| formula | symmetry | functional | predicted energy gap [eV] |
|---|---|---|---|
| ordered HgW$_{1.5}$Mo$_{0.5}$Se$_3$O | P$\bar{3}$m1 | ML-HSE06 | 0.7 |
| KSr$_2$IO$_6$ | P2$_1$ | ML-HSE06 | 4.6 |
| CaCdFe$_4$Se$_3$S$_3$O$_2$ | R3m | ML-HSE06 | 1.4 |
| CsSrCaTaO$_5$ | Immm | ML-HSE06 | 4.9 |